Estimates, from a fitted model

Columns: ML-estimated formation enthalpy [eV per atom]; ML-estimated shear modulus [GPa]; ML-estimated Young's modulus [GPa]; ML-estimated total thermal conductivity [W/(m K)]
Li2O8PdSe2 [P-1] is -1.2, 17.4, 44, 3.32
AlAsS is -0.8, 41.9, 100, 5.9
Sm4SnCl8O3 is -2.8, 24.5, 62, 0.74
Fe5La3O12 is -2.6, 59, 160, 4.32
Ca17Si4 [F-43m] is -0.27, 13.3, 33, 1.28
HfP4 is -0.65, 62, 150, 5.5
F5Fe is -1.7, 11.1, 27, 1.92
CrAs2 [P6/mmm] is -0.21, 80, 190, 7.0
Cr0.76Ir0.24N2 is -0.18, 168, 410, 24.3
Ca3LuNbO13Ti3 is -3.4, 71, 180, 1.35
Ba6GdLa6O18Sc is -3.5, 48.4, 120, 1.18
Ni2AsHO5 is -1.4, 46.9, 120, 4.99
AsNO is -0.47, 27.7, 67, 11.8
Rb4SiSe4 is -1.3, 7.0, 18, 0.60
I15In3Sb2 is -0.46, 6.3, 16, 0.372
CeTa2 is -0.03, 27.5, 74, 10.6